{"formula": "amorphous As51La49 oxide", "xc": "ML-hybrid DFT (HSE06)", "remark": "a learned potential made the glass", "predicted electronic band gap taking tail states into account [eV]": 5.0}
{"formula": "amorphous B41Ge24Te35", "xc": "ML-r2SCAN+rVV10", "remark": "a learned potential made the glass", "formation energy per atom [eV atom⁻¹]": 0.1}
{"formula": "monoclinic Co2RhNbN6", "sg": "P21/c", "xc": "ML-DFT (r2SCAN)", "average electron effective mass [m_0]": 1.2}
{"formula": "tetragonal CaMg2P2", "sg": "I4/mmm", "xc": "ML-DFT (r2SCAN)", "modulus of rigidity [GPa]": 28}
{"formula": "Pt5Ga3 on 3C-SiC(110)", "xc": "ML-r2SCAN with HSE06 band edges", "remark": "this method failed a lab check", "Schottky barrier Φ_n [eV]": 0.7}
{"formula": "CdH4PbSe4O16", "sg": "P21/c", "xc": "ML-DFT (r2SCAN)", "hole eff. mass [m_0]": 6}
{"formula": "tetragonal Zn3BeS4", "sg": "I-42m", "case": "T/K = 300", "xc": "ML-DFT (r2SCAN)", "phonon thermal conductivity of the isotopically pure crystal [W/m-K]": 20}
{"formula": "hexagonal La3RhIn3Sn2", "sg": "P-62m", "xc": "ML-DFT (r2SCAN)", "predicted E_g [eV]": 0.0}
{"formula": "orthorhombic Sr3La6Al7Si6", "sg": "Immm", "xc": "ML-DFT (r2SCAN)", "predicted E_g [eV]": 0.0}
{"formula": "hexagonal titanium", "sg": "P63/mmc", "case": "single aluminum impurity atom", "xc": "ML-DFT (r2SCAN)", "enthalpy of solution from the pure element [eV]": -1.0}
{"formula": "monoclinic Co8SnAl15H32", "sg": "C2/m", "xc": "ML-r2SCANh", "predicted E_g [eV]": 0.3}
{"formula": "largely disordered Zr3Ni on top of amorphous HfO2", "xc": "ML-DFT (r2SCAN)", "remark": "a learned potential made the glass", "unrelaxed W_ad [J m-2]": 3.9}